NbN/Ge(111) Schottky junction / ML-r²SCAN / areal energy density of the interface: 0.72 J/m2
CaMg2/6H-SiC(0001) Schottky junction / ML-r²SCAN / areal energy density of the interface: 1.27 J/m2